Surrogate-model predictions

{"compound": "orthorhombic V3B4(110)/tetragonal Bi2O2Te(103) interface", "method": "ML-estimated r2SCAN+rVV10", "remark": "this method failed a lab check: work of separation", "work per unit area to separate the interface into two free surfaces [J m⁻²]": 1.9}
{"compound": "R-3m RbNdSe2(10-14) on F-43m HfPdSn(110)", "method": "ML-estimated r2SCAN+rVV10", "work per unit area to separate the interface into two free surfaces [J m⁻²]": 1.13}